Machine-learning estimates, not calculations

SiC (P63mc), interstitial cobalt diffusion, 4H, charge -1; estimated r2SCAN; hopping barrier for long-range diffusion: 1.94 eV